# Estimates from a network trained on simulations for possibly hypothetical materials

## K3(SeO4)F (I4/mcm)
ML-r2SCAN results
CBM effective mass: 0.61 m_e

## monoclinic MgMo₂O₂(AsO₄)₂ (#4)
ML-r2SCAN+U results
effective hole mass: 3.6 m_e

## tetragonal TlMg₂GaS₄ (#121), Li_Mg, in the growth environment that most promotes this defect
ML-r2SCAN with HSE06 band edges results
remark: further charges may be stable
formation energy ΔEf with the Fermi level at the center of the bandgap: -0.23 eV

## monoclinic Ta₂O₅ (#12), Br_O
ML-HSE06 results
remark: further charges may be stable
E(1+/0) - E_VBM: 3.92 eV